Machine-learning estimates for materials that may not exist (not first-principles results).

[ML-RPBE] (1 1 1)-oriented L12 erbium trialuminide surface: ΔE_ads(CO) at the RPBE level = -0.89 eV
[ML-r²SCAN+rVV10] amorphous HfZrAlSiOxNy (Hf:Zr:Al:Si = 58:16:14:12, O:N = 77:23) (remark: a learned potential made the glass): mass density = 7.56 g/cm3